Rough figures, taken from calculations and perturbed at random

With approximate HSE06, we obtain for a single Mn atom replacing Ga directly beside As occupying one N site in wurtzite GaN (P63mc) a binding energy (positive if they attract) (As_N(0) + Mn_Ga(+1) → As_N–Mn_Ga(+1)) of 1.12 eV. With approximate HSE06, we obtain for the Be_Si-Sc_Si complex in 4H-SiC (remark: Be_Si–Sc_Si can rearrange into a lower defect) a binding energy in the neutral charge state of 1.25 eV. With approximate r2SCAN, we obtain for interstitial Pd in charge state 0 in orthorhombic Si2N2O a migration energy (along [0 0 1]) of 0.2 eV. With approximate HSE06, we obtain for the Au_Si-In_Si complex in diamond cubic Si (Fd-3m) an association energy for Au_Si(-1) + In_Si(-1) → Au_Si–In_Si(-2) of 0.64 eV. Calculations on the F-on-O substitution adjacent to Ge at a site normally held by Al in α-Al2O3 with approximate HSE06 (remark: some electrons of F_O–Ge_Al(-3) may be the host's own) yield a fixed-charge binding energy for F_O(-1) + Ge_Al(-2) → F_O–Ge_Al(-3) of 1.93 eV. With approximate HSE06, we obtain for a complex of Y substituting for Al and the N vacancy in wurtzite AlN (P63mc) a E_B (neutral) of 0.85 eV. With approximate HSE06, we obtain for the N-on-O substitution in the first coordination shell of the F_O substitutional defect in bixbyite In2O3 (Ia-3) a binding energy (positive if they attract) (F_O(+1) + N_O(0) → F_O–N_O(+1)) of 0.08 eV. Calculations on the H_i defect in the first coordination shell of N occupying one O site in rhombohedral LaAlO3 (R-3c) with approximate HSE06 yield a fixed-charge binding energy (q = 0) of 1.59 eV. Calculations on substitutional P on the Si site directly beside C at a site normally held by Si in beta-Si3N4 with approximate HSE06 yield an energy released by the reaction C_Si(-2) + P_Si(-1) → C_Si–P_Si(-3) of 0.93 eV. Calculations on Ba on Hf's site next to W on Hf's site in monoclinic HfO2 with approximate HSE06 yield an energy lowering upon pairing, Ba_Hf(-2) + W_Hf(0) → Ba_Hf–W_Hf(-2) of 0.02 eV. Calculations on a single B atom replacing Ge and substitutional N on the Ge site on neighbouring sites in germanium with approximate HSE06 yield a binding energy (attraction positive) for B_Ge(-1) + N_Ge(+1) → B_Ge–N_Ge(0) of 0.24 eV. Calculations on F on O's site next to Hf on Si's site in low quartz (SiO2) with approximate HSE06 (remark: the host may rearrange around F_O(0)) yield a neutral complex dissociation energy of 0.02 eV. Calculations on S on O's site next to Zn on Ga's site in beta-Ga2O3 (C2/m) with approximate HSE06 (remark: S_O–Zn_Ga(+5) can rearrange into a lower defect; S_O–Zn_Ga(+5) has rearranged away from the named sites; S_O–Zn_Ga(+5) may not be converged; the host may rearrange around S_O–Zn_Ga(+5)) yield a ε(+5/+3) − E_V of 1.05 eV. With approximate HSE06, we obtain for La substituting for Zr and Hf on the Zr sublattice on neighbouring sites in monoclinic ZrO2 a transition level for 0/-1 relative to the VBM of 0.23 eV. With approximate HSE06, we obtain for Y occupying one Ti site and one Y atom in place of a host Ti atom on neighbouring sites in anatase TiO2 a 0/-1 level relative to the VBM of 1.06 eV. With approximate HSE06, we obtain for substitutional F on the O site immediately neighbouring the As_Ge substitutional defect in rutile GeO2 (P42/mnm) a binding energy with pair and constituents neutral of 1.66 eV. Calculations on a V_S vacancy beside F substituting for S in bulk 2H-MoS2 with approximate HSE06 (remark: at or just beyond a band edge in HSE06) yield a -1/-2 transition level relative to the CBM (downward) of 0.23 eV. Calculations on P migration by the interstitial mechanism in InGaZnO4 (P2/m) (ordered crystalline, charge +5) with approximate HSE06 (remark: In r2SCAN a form with the displaced host atom further from the guest, or the host further rearranged, lies up to 0.3 eV below the lowest compact form) yield a migration enthalpy (along [0 1 0]) of 2.44 eV. With approximate HSE06, we obtain for Ge at a site normally held by C immediately neighbouring the V_C defect in diamond a reaction energy gain for Ge_C(0) + v_C(-1) → Ge_C–v_C(-1) of 5.96 eV. Calculations on a complex of a vacant oxygen site and a H_i interstitial in hafnon, HfSiO4 with approximate HSE06 (remark: the atom fills the vacancy) yield a transition level above valence band (+1/-1) of 5.17 eV. Calculations on Ar_int, q = 0 in CaF2 (fluorite-type) with approximate r2SCAN yield a migration barrier (in all three dimensions) of 1.61 eV. Calculations on Ga on the As sublattice immediately neighbouring one B atom in place of a host Ga atom in zinc-blende GaAs with approximate HSE06 (remark: B_Ga–Ga_As can rearrange into a lower defect) yield a +1/0 level relative to the VBM of 0.11 eV. Calculations on a nearest-neighbor pair of a V_Zn vacancy and the zinc vacancy in zinc-blende ZnS (F-43m) with approximate HSE06 (remark: v_Zn–v_Zn can rearrange into a lower defect) yield a -2/-3 thermodynamic level (from VBM) of 2.3 eV. Calculations on the 1NN complex of Be at a site normally held by B with substitutional C on the B site in h-BN (P63/mmc) with approximate HSE06 yield a 0/-1 charge-state transition energy above the VBM of 5.07 eV.